Values estimated by a neural network for known or invented materials

rhombohedral AgRh₂Sn₄ [#166] by ML-r2SCAN meta-GGA → bulk over shear modulus 3.20
tetragonal SrMn(NbS₄)₂ [#122] by ML-r²SCAN+U → vibrational free energy (100 K) 35.7 meV/atom